Estimates for ideal, clean interfaces

ML-r2SCAN+rVV10 gives P63/mmc Cr2AlC(0001) on P63/mmc Zr(10-11) a W_sep of 4.4 J/m².
ML-r2SCAN+rVV10 gives C2/m TaTe2(20-1) on Fm-3m Rb2PbCl6(111) (remark: this method failed a lab check: work of separation) a W_sep of 0.3 J/m².
ML-r2SCAN+rVV10 predicts that a film of orthorhombic Pd7Se4 (010) on cubic VN (100) has a W_sep of 1.6 J/m².
ML-r2SCAN+rVV10 gives the Sn (100)/B-terminated aluminium diboride-type TiB2 (0001) interface (remark: this method has passed no lab check, and failed one on pairs that react) a W_sep of 2.2 J/m².
ML-r2SCAN+rVV10 predicts that a film of delafossite PtCoO2 (0001) on body-centered cubic K (111) has a W_sep of 2.8 J/m².
ML-r2SCAN+rVV10 gives a film of cubic NdSe (100) on hexagonal NbN (10-10) a W_sep of 2.1 J/m².
ML-r2SCAN+rVV10 gives a film of cubic YMg (100) on tetragonal BaO2 (001) (remark: this method failed a lab check: work of separation) a W_sep of 7.6 J/m².
ML-r2SCAN+rVV10 gives a film of tetragonal LaOCl (001) on cubic CuI (110) a W_sep of 0.2 J/m².
ML-r2SCAN+rVV10 predicts that a film of 3C-Ag (100) on cubic LuPd (110) has a W_sep of 2.5 J/m².
ML-r2SCAN+rVV10 predicts that P63/mmc Ru(0001) on R-3m Sb(0001) has a W_sep of 1.9 J/m².
ML-r2SCAN+rVV10 gives a film of orthorhombic PbBr2 (001) on rhombohedral RbYS2 (0001) a W_sep of 0.2 J/m².
ML-r2SCAN+rVV10 predicts that P42/mnm IrO2(110) on Fm-3m Al(100) has a W_sep of 4 J/m².
ML-r2SCAN+rVV10 predicts that a film of face-centered cubic Pt (110) on hexagonal LaSeF (10-10) (remark: this method failed a lab check: work of separation) has a W_sep of 1 J/m².
ML-r2SCAN+rVV10 gives a film of orthorhombic Pd7Se4 (100) on cubic HfC (100) a W_sep of 2.3 J/m².
ML-r2SCAN+rVV10 gives a film of α-Co2Si (101) on W5Si3-type V5Si3 (110) a W_sep of 5.2 J/m².
ML-r2SCAN+rVV10 predicts that a film of face-centered cubic Pt (110) on tetragonal SnO2 (100) (remark: this method failed a lab check: work of separation) has a W_sep of 1.6 J/m².
ML-r2SCAN+rVV10 predicts that a film of cubic VN (100) on cubic NiMnSb (110) has a W_sep of 1.9 J/m².
ML-r2SCAN+rVV10 gives a film of hexagonal Nb2AlC (0001) on cubic Ir (100) a W_sep of 7.1 J/m².
ML-r2SCAN+rVV10 predicts that a film of orthorhombic AlGaN2 (010) [wurtzite (10-10)] on rhombohedral Ba3Nb2O8 (0001) has a W_sep of 1.4 J/m².
ML-r2SCAN+rVV10 gives the V (110)/sinoite-type Si2N2O (110) interface (remark: this method failed its lab check) a W_sep of 2.8 J/m².
ML-r2SCAN+rVV10 predicts that P6/mmm VB2(10-11) on Fddd Ag2SO4(001) (remark: this method failed a lab check: work of separation) has a W_sep of 1.3 J/m².
ML-r2SCAN+rVV10 gives a film of orthorhombic Fe3Al2Si4 (010) on tetragonal TiAl (101) a W_sep of 3 J/m².
ML-r2SCAN+rVV10 gives a film of hexagonal SrAg5 (10-10) on TaN (11-20) [P-62m] a W_sep of 1.9 J/m².
ML-r2SCAN+rVV10 gives a film of orthorhombic CuSe2 (010) on hexagonal AlN (11-20) (remark: this method failed a lab check: work of separation) a W_sep of 0.7 J/m².
ML-r2SCAN+rVV10 predicts that a film of orthorhombic TiSi (210) on tetragonal NbP (001) has a W_sep of 3.7 J/m².
ML-r2SCAN+rVV10 gives a film of Mn5Si3-type Ti5Si3 (10-10) on hexagonal Zr (10-11) a W_sep of 3.9 J/m².
ML-r2SCAN+rVV10 gives P4/mmm MnIr(112) on Fm-3m Ir(100) a W_sep of 5.1 J/m².
ML-r2SCAN+rVV10 gives Fm-3m PbSe(110) on Pnma GeS(001) a W_sep of 0.4 J/m².
ML-r2SCAN+rVV10 gives P4/nmm TaMoN(001) on Fm-3m Ca(100) a W_sep of 1.4 J/m².
ML-r2SCAN+rVV10 predicts that a film of cubic ScAl3 (111) on cubic LaS (100) has a W_sep of 1.3 J/m².
ML-r2SCAN+rVV10 gives P21/c MoO2(100) on P-421c Pd4S(110) a W_sep of 1.7 J/m².
ML-r2SCAN+rVV10 predicts that a film of FeB-type TiB (001) on cubic Laves phase PrMg2 (100) has a W_sep of 3.6 J/m².